# A fitted model's guesses

ML-DFT (r2SCAN) run on amorphous Ta/Hf-doped Y₂O₃ (6 cation % Ta and 4 cation % Hf) (remark: a learned potential made the glass) finished: εs = 19.0
ML-DFT (r2SCAN) run on a-Al-Hf-Bi-Si-O (cation ratio Al:Hf:Bi:Si = 56:36:4:4) (remark: a learned potential made the glass) finished: εs = 12.8
ML-DFT (r2SCAN) run on a-(Ge₀.₇₇Zr₀.₂₃)O₂ (remark: a learned potential made the glass) finished: εs = 8.5
ML-DFT (r2SCAN) run on amorphous Zr28Ti9Se63 (remark: a learned potential made the glass) finished: εs = 22.1
ML-DFT (r2SCAN) run on a-Ga-In-Sn-Zn-O (cation ratio Ga:In:Sn:Zn = 71:16:10:3) (remark: a learned potential made the glass) finished: εs = 12.6
ML-DFT (r2SCAN) run on amorphous Al55Mo33W12 oxide (remark: a learned potential made the glass) finished: εs = 9.3
ML-DFT (r2SCAN) run on amorphous Si79Hf13Pb8 oxide (remark: a learned potential made the glass) finished: εs = 5.67
ML-DFT (r2SCAN) run on a-Ti-B-P-O (cation ratio Ti:B:P = 56:37:7) (remark: a learned potential made the glass) finished: εs = 13.6